| compound | symmetry | theory | formation energy [eV per atom] |
|---|---|---|---|
| Ni2P2O7 | P1 | ML-hybrid DFT (HSE06) | -2.02 |
| NiV2S4 | P-3m1 | ML-r2SCAN+rVV10 | -0.95 |